A vanadium-on-Al substitution in AgMg2AlSe4 (I-42m, No. 121) (optimal growth conditions for forming the defect) was studied in ML-r2SCAN+rVV10 with HSE06 band edges (remark: further charges may be stable), where its formation energy with Fermi level in mid gap equals 0.90 eV.
A Sb-on-Te substitution in Y6TeO12 (R-3, No. 148) (optimal growth conditions for forming the defect) was studied in ML-r2SCAN with HSE06 band edges (remark: further charges may be stable), where its formation energy with Fermi level in mid gap equals -0.42 eV.